Task: estimate the ML-r2SCAN result for MnSiS4 (space group C2/m).
Answer: r2SCAN-calculated ε_inf 10.8